Estimates only: a machine-learned model predicted what each named method would give, and no value below is a calculation or measurement. Some random noise has been added.

With the surrogate DFT (r2SCAN) functional, the bulk-to-interface transfer energy (dopant energy at the best interface site minus that in the semiconductor) for carbon at a site normally held by Si at the interface that Si(001) forms with YIr (remark: an idealized interface) works out to about -0.7 eV.
If surrogate hybrid DFT (HSE06) is used for a nearest-neighbor Sr_Ge–Au_i pair in germanium, the resulting association energy for neutral defects (positive = bound) is 2.3 eV.
Estimated relaxed work of adhesion for W(110) in contact with baddeleyite-type HfO2(001) across an interface containing aluminum at 6.3 atoms per nm² (remark: this method failed a lab check: a work of adhesion's change between two substrates) (surrogate r2SCAN+rVV10): 1.8 J/m2.
Within the surrogate DFT (r2SCAN) approximation, the bulk-to-interface transfer energy (dopant energy at the best interface site minus that in the semiconductor) for an interface between GdSi and Ge(110) containing a single titanium interstitial (remark: an idealized interface) takes the value about -3.6 eV.
The entry for an extra silver atom between lattice sites located at the Si(111)/Mo3Ge boundary (remark: an idealized interface) records the surrogate DFT (r2SCAN) segregation energy per dopant atom as -2.56 eV.
According to surrogate hybrid DFT (HSE06), the binding energy (positive if they attract) (between neutral defects) for the (S_i–B_Ga) defect complex in gallium antimonide equals about 1.08 eV.
Applied to Rh(111) on LaAlO3(10-10) with 0.42 ML of carbon between them (remark: not checked against measurements), surrogate DFT (r2SCAN) gives the relaxed separation work (lower of the values for leaving the impurity on the film or on the substrate) as 0.9 J/m2.
The predicted binding energy (positive if they attract) (between neutral defects) for a pair made of Sr on a lattice site and vanadium on a lattice site in diamond-cubic germanium, using surrogate hybrid DFT (HSE06), is 2.7 eV.
Note on Cu(001) deposited over an amount of hydrogen equivalent to 0.88 ML on 4H-type SiC(11-20) (remark: this method failed its lab check): relaxed interfacial work of separation with surrogate r2SCAN+rVV10 is 0.81 J/m2.
The table lists the surrogate hybrid DFT (HSE06) vacancy-dopant cluster binding energy (amount by which the neutral cluster lies below all its isolated neutral parts) for a single P2Ge2V defect in diamond cubic Si (Fd-3m) as 4.4 eV.
